Predictions of a model fitted to DFT for real and hypothetical materials (not calculations)

- amorphous Si59Ca41 oxynitride with 62% N: ML-r2SCAN+rVV10 (remark: a learned potential made the glass) mass density (ρ) 2.94 g/cm3
- K(110) on ZrO2-ended BaZrO3(001) (cubic perovskite structure): ML-r2SCAN+rVV10 with HSE06 band edges n-type Schottky barrier height 0.03 eV
- monoclinic SnV₃O₈ (Cm): ML-DFT (r2SCAN) formation enthalpy -2.38 eV atom⁻¹
- monoclinic CaZnNiF₆ (Pm): ML-r2SCAN+U electron effective mass 5.2 mₑ
- MgZnIn2Te2As2 (P21/c): ML-hybrid DFT (HSE06) estimated band gap 1.38 eV
- K4Mg3Al6TeSe13 (P4/mmm): ML-r2SCAN and r2SCAN+rVV10 total (electronic + ionic) dielectric constant 8.5
- Li3NbO4 (I-42m): ML-r2SCAN+U shear modulus 32.7 GPa
- Sr₀.₅Ba₀.₅TiO₃/calcium hafnate heterostructure, strained to KNbO₃ (001): an ML model of a dielectric-dependent hybrid + spin-orbit coupling (remark: this method failed a lab check) band offset CBM(CaHfO₃) − CBM(Ba₀.₅Sr₀.₅TiO₃) 2.70 eV